| Compound | Space group | Case | Method | Remark | (0/+) CTL above the VBM [eV] |
|---|---|---|---|---|---|
| O₈ScSe₂V | P2₁/c, #14 | silicon substitutional on vanadium | ML-HSE | further charges may be stable | 1.14 |
| AlBaNdSe₅Sr | Fmmm, #69 | neodymium interstitial | ML-r2SCAN+rVV10 with HSE06 band edges | further charges may be stable; 4f levels left out | 1.97 |